* monoclinic SrClAgSe3 (P21/m, monoclinic), neutral Se-site vacancy, at the Se-rich extreme: ML-r2SCAN+rVV10 formation energy 0.48 eV
* rhombohedral intermetallic YFe2Ni (R-3m, rhombohedral), neutral Y-site vacancy, at the Y-rich extreme: ML-r2SCAN formation energy 3.17 eV
* orthorhombic PdSn2O6 (palladium tin oxide) (Pnnm, orthorhombic), neutral O-site vacancy, at the O-rich extreme: ML-r2SCAN formation energy 2.67 eV
* tetragonal Mn3SeIr (I4/mcm, tetragonal), neutral Ir-site vacancy, at the Ir-rich extreme: ML-r2SCAN formation energy 1.85 eV
* monoclinic Sm2ErYP4 (samarium erbium yttrium phosphide) (P2/m, monoclinic), neutral Er-site vacancy, at the Er-rich extreme: ML-r2SCAN formation energy 7.63 eV
* CoAl2Se4 (I-42m), neutral Se vacancy, Se-rich: ML-HSE06+D3 formation energy 3.51 eV
* Tc3Ir2O9 (P-1), neutral Ir vacancy, Ir-rich: ML-r2SCAN formation energy 1.18 eV
* RhNi7Si8 (P-1), neutral Rh vacancy, Rh-rich: ML-r2SCAN formation energy 2.89 eV